Estimates for ideal, clean interfaces

When magnesium(10-11)/zirconium oxysulfide (110) is calculated with ML-estimated r2SCAN+rVV10 (remark: this method failed a lab check: work of separation), the W_sep is 1.14 J/m^2.